Estimates, from a fitted model

ML-estimated elastic constant c12 [GPa]:
Ti₃MgS₃O₁₆: 45.6
EuClF: 36.0
LaAg3: 55
Fe₂.₈₆Ni₁.₁₄: 113
FeSb (iron monoantimonide): 56
CdH2: 24.7
ordered K₀.₅Cs₀.₅Cl: 7.9
AgEuRb₂Cl₆: 15.4
P₇Mo₃: 100
SeF₆ (selenium hexafluoride): 3.35
Cd₂Ge: 38.1
YBaCo₃.₄₃Fe₀.₅₇O₇: 99
Ti₀.₇₉V₀.₂₁: 93
Si₅Ni₂: 111
CdSb2: 28.9
W₅PGe₂: 188
Fe₀.₉Ni₀.₁: 128
La2In8O15: 117
Pt₈Co (#139): 204
Fe₀.₈Co₆.₃₂Ta₀.₆₆V₀.₂₂: 148
Fe0.73Pt0.27: 131
Cr0.26Ir0.74O2: 256
CrVTa (#229): 167
Cu₀.₉₈Zn₀.₀₂: 123